{"compound": "glassy Sb39Se32Ge29", "method": "ML-r2SCAN+rVV10", "remark": "a learned potential made the glass", "dens. [g/cc]": 5.40}
{"compound": "glassy Al2O3-SnO2-ZrO2-ZnO (34.2 mol% Al2O3, 20.1 mol% ZrO2 and 6.7 mol% ZnO, balance SnO2)", "method": "ML-r2SCAN+rVV10", "remark": "a learned potential made the glass", "dens. [g/cc]": 4.87}
{"compound": "amorphous Ge46Hf22La21Y11 oxide", "method": "ML-r2SCAN+rVV10", "remark": "a learned potential made the glass", "dens. [g/cc]": 5.99}
{"compound": "glassy SiO2-MgO-K2O-ZnO (39.8 mol% MgO, 10.5 mol% K2O and 7.7 mol% ZnO, balance SiO2)", "method": "ML-r2SCAN+rVV10", "remark": "a learned potential made the glass", "dens. [g/cc]": 2.71}
{"compound": "glassy S28Te27Sb23Se22", "method": "ML-r2SCAN+rVV10", "remark": "a learned potential made the glass", "dens. [g/cc]": 4.82}
{"compound": "glassy Hf0.49Zr0.36Ti0.15O2", "method": "ML-r2SCAN+rVV10", "remark": "a learned potential made the glass", "dens. [g/cc]": 7.28}
{"compound": "glassy Ge41Sb29Te17As13", "method": "ML-r2SCAN+rVV10", "remark": "a learned potential made the glass", "dens. [g/cc]": 5.63}
{"compound": "non-crystalline La55Ti36Ge9", "method": "ML-r²SCAN", "remark": "a learned potential made the glass", "dens. [g/cc]": 5.86}